{"formula": "melt-quenched amorphous Si13.5La12.4Hf9.6O64.6", "xc": "ML-r²SCAN", "remark": "a learned potential made the glass", "static dielectric constant ε0": 14.4}
{"formula": "amorphous SiO2/HfO2 with an oxide layer of 50% Ca and 50% U", "xc": "ML-r²SCAN", "remark": "a learned potential made the glass; this method failed a lab check; the HfO2 is largely crystalline", "threshold voltage shift [V]": -0.382}
{"formula": "B2TePb5S7", "sg": "P-42m", "case": "at 300 K", "xc": "ML-r²SCAN", "κL (isotopically pure) [W/m-K]": 0.58}
{"formula": "amorphous Si61Mg22Al17 oxide", "xc": "ML-HSE06", "remark": "a learned potential made the glass", "predicted bandgap energy with band tails included [eV]": 5.57}